# Output of a DFT surrogate for materials that may not exist

ML-r2SCAN with HSE06 band edges run on CaH₂ (Pnma), calcium vacancy, in the growth that favours it most (remark: further charges may be stable) finished: formation energy with Fermi level in mid gap = 3.79 eV
ML-r2SCAN with HSE06 band edges run on FeK₄Te₃ (C2/m), potassium antisite on the iron site, in the growth that favours it most (remark: further charges may be stable) finished: formation energy with Fermi level in mid gap = 1.24 eV
ML-r2SCAN with HSE06 band edges run on BaGeMg (Pnma), magnesium antisite on the barium site, in the growth that favours it most (remark: further charges may be stable) finished: formation energy with Fermi level in mid gap = 0.74 eV
an ML model of the study of a defect (r2SCAN, against HSE06's band edges) run on layered LiNbO₂, interstitial cobalt atom (remark: further charges may be stable) finished: defect's formation energy in mid-gap, under the growth that favours it = 6.05 eV
ML-r2SCAN with HSE06 band edges run on Bi₂O₂₁S₆ (P1̄), interstitial hydrogen atom, in the growth that favours it most (remark: further charges may be stable) finished: formation energy with Fermi level in mid gap = 0.77 eV
ML-r2SCAN with HSE06 band edges run on CS₃₅W₁₈ (P1̄), carbon vacancy, in the growth that favours it most (remark: further charges may be stable) finished: formation energy with Fermi level in mid gap = 1.06 eV
ML-r2SCAN+rVV10 with HSE06 band edges run on MgTe₃Zn₂ (Cc), magnesium antisite on the zinc site, in the growth that favours it most (remark: further charges may be stable) finished: formation energy with Fermi level in mid gap = 0.04 eV
an ML model of the study of a defect (r2SCAN, against HSE06's band edges) run on Ba₇O₂₄SrTi₈ (I4mm), antimony-for-titanium substitution (remark: further charges may be stable) finished: defect's formation energy in mid-gap, under the growth that favours it = -0.79 eV
ML-r2SCAN+rVV10 with HSE06 band edges run on CuPbScSe₃ (Cmcm), lead antisite on the copper site, in the growth that favours it most (remark: further charges may be stable) finished: formation energy with Fermi level in mid gap = 1.90 eV
ML-r2SCAN with HSE06 band edges run on As₄SiSnZn₂ (I4̄), calcium-for-arsenic substitution, in the growth that favours it most (remark: further charges may be stable) finished: formation energy with Fermi level in mid gap = 2.61 eV
ML-r2SCAN with HSE06 band edges run on Pb2ZrTiO6 (P4mm), Nb on Ti's site, in the growth that favours it most (remark: further charges may be stable) finished: formation energy with Fermi level in mid gap = 0.14 eV
ML-r2SCAN with HSE06 band edges run on InO₄Pa (I4₁/a), interstitial magnesium atom, in the growth that favours it most (remark: further charges may be stable) finished: formation energy with Fermi level in mid gap = 1.12 eV